Compound	Functional	Remark	Result
junction between β-(In₀.₂₅Ga₀.₇₅)₂O₃ and β-Al₀.₇₅In₀.₂₅GaO₃, strained to β-Al₀.₇₅Ga₁.₂₅O₃ (2̄01)	an ML model of a dielectric-dependent hybrid + spin-orbit coupling	this method failed a lab check	electron barrier from β-In₀.₅Ga₁.₅O₃ into β-Al₀.₇₅In₀.₂₅GaO₃ 0.74 eV
junction between β-(Al₀.₆₂₅Ga₀.₃₇₅)₂O₃ and β-Ga₂O₃, strained to β-Ga₂O₃ (001)	an ML model of a dielectric-dependent hybrid + spin-orbit coupling	this method failed a lab check	electron barrier from β-Al₁.₂₅Ga₀.₇₅O₃ into β-Ga₂O₃ -1.10 eV
junction between SrZrO₃ and PbTi₀.₅Ge₀.₅O₃, strained to La₀.₅Y₀.₅ScO₃ (001)	an ML model of a dielectric-dependent hybrid + spin-orbit coupling	this method failed a lab check	electron barrier from SrZrO₃ into PbTi₀.₅Ge₀.₅O₃ -1.37 eV
junction between β-Al₀.₂₅In₀.₅Ga₁.₂₅O₃ and β-Al₀.₅In₀.₅GaO₃, strained to β-Al₁.₂₅Ga₀.₇₅O₃ (010)	an ML model of a dielectric-dependent hybrid + spin-orbit coupling	this method failed a lab check	electron barrier from β-Al₀.₂₅In₀.₅Ga₁.₂₅O₃ into β-Al₀.₅In₀.₅GaO₃ 0.22 eV
junction between Sr₀.₅Pb₀.₅Hf₀.₅Ge₀.₅O₃ and Ba₀.₅Sr₀.₅Sn₀.₅Ti₀.₅O₃, strained to KTaO₃ (001)	an ML model of a dielectric-dependent hybrid + spin-orbit coupling	this method failed a lab check	electron barrier from Sr₀.₅Pb₀.₅Hf₀.₅Ge₀.₅O₃ into Ba₀.₅Sr₀.₅Sn₀.₅Ti₀.₅O₃ 0.04 eV
junction between NaTaO₃ and NaSbO₃, strained to Ca₀.₅Ba₀.₅Zr₀.₂₅Ti₀.₇₅O₃ (001)	an ML model of a dielectric-dependent hybrid + spin-orbit coupling	this method failed a lab check	electron barrier from NaTaO₃ into NaSbO₃ -1.58 eV
junction between KTaO₃ and BiInO₃, strained to LSAT (001)	an ML model of a dielectric-dependent hybrid + spin-orbit coupling	this method failed a lab check	electron barrier from KTaO₃ into BiInO₃ 0.81 eV
junction between β-Al₀.₂₅In₀.₂₅Ga₁.₅O₃ and β-AlGaO₃, strained to β-Al₀.₅In₀.₂₅Ga₁.₂₅O₃ (010)	an ML model of a dielectric-dependent hybrid + spin-orbit coupling	this method failed a lab check	electron barrier from β-Al₀.₂₅In₀.₂₅Ga₁.₅O₃ into β-AlGaO₃ 1.06 eV
junction between Ba₀.₅Sr₀.₅TiO₃ and KNbO₃, strained to Ba₀.₅Pb₀.₅GeO₃ (001)	an ML model of a dielectric-dependent hybrid + spin-orbit coupling	this method failed a lab check	electron barrier from Ba₀.₅Sr₀.₅TiO₃ into KNbO₃ -0.63 eV
CaSnO3/LaScO3 on LaAl0.75Ga0.25O3(001)	an ML model of a dielectric-dependent hybrid + spin-orbit coupling	this method failed a lab check	electron barrier from CaSnO₃ into LaScO₃ 1.74 eV
β-Al0.25In0.25Ga1.5O3/β-Al0.5Ga1.5O3 on β-Al0.75Ga1.25O3(001)	an ML model of a dielectric-dependent hybrid + spin-orbit coupling	this method failed a lab check	electron barrier from β-Al₀.₂₅In₀.₂₅Ga₁.₅O₃ into β-Al₀.₅Ga₁.₅O₃ 0.45 eV
β-In0.5Ga1.5O3/β-Ga2O3 on β-Al0.5Ga1.5O3(010)	an ML model of a dielectric-dependent hybrid + spin-orbit coupling	this method failed a lab check	electron barrier from β-In₀.₅Ga₁.₅O₃ into β-Ga₂O₃ 0.55 eV
NaTaO3/BiLuO3 on Sr0.5Pb0.5TiO3(001)	an ML model of a dielectric-dependent hybrid + spin-orbit coupling	this method failed a lab check	electron barrier from NaTaO₃ into BiLuO₃ 0.58 eV
junction between Sr₀.₅Pb₀.₅TiO₃ and CaTiO₃, strained to KTa₀.₅Nb₀.₅O₃ (001)	an ML model of a dielectric-dependent hybrid + spin-orbit coupling	this method failed a lab check	electron barrier from Sr₀.₅Pb₀.₅TiO₃ into CaTiO₃ 0.15 eV
β-Ga2O3/β-In0.5Ga1.5O3 on β-In0.5Ga1.5O3(−201)	an ML model of a dielectric-dependent hybrid + spin-orbit coupling	this method failed a lab check	electron barrier from β-Ga₂O₃ into β-In₀.₅Ga₁.₅O₃ 0.04 eV
Ba0.5Pb0.5SnO3/Ca0.5Pb0.5SnO3 on SrTiO3(001)	an ML model of a dielectric-dependent hybrid + spin-orbit coupling	this method failed a lab check	electron barrier from Ba₀.₅Pb₀.₅SnO₃ into Ca₀.₅Pb₀.₅SnO₃ 0.91 eV